Estimates for ideal, clean interfaces

At the surrogate r2SCAN+rVV10 level, orthorhombic LaRh(111) with a cubic Rh(111) overlayer shows an interface separation energy of 3.5 J/m².
At the surrogate r2SCAN+rVV10 level, cubic MgAl₂O₄(100) with a tetragonal NbPd₃(001) overlayer (remark: this method failed a lab check: work of separation) shows an interface separation energy of 3.2 J/m².
According to surrogate r2SCAN+rVV10, tetragonal PrOI(001) with a tetragonal TaO₂(100) overlayer (remark: this method failed a lab check: work of separation) has an interface separation energy of 0.2 J/m².
According to surrogate r2SCAN+rVV10, orthorhombic Ca₂Sn(001) with a hexagonal YB₂(10-10) overlayer (remark: this method failed a lab check: work of separation) has an interface separation energy of 2.3 J/m².